{"compound": "Y2Ge3N4", "space_group": "P-4m2", "method": "ML-r2SCAN", "bulk modulus [GPa]": 123}
{"compound": "Y2Si2O7 (YPS)", "space_group": "P21/c", "system": "Mg(Y)", "method": "ML-r²SCAN with HSE06 band edges", "remark": "further charges may be stable", "transition level above valence band (0/-1) [eV]": 1.65}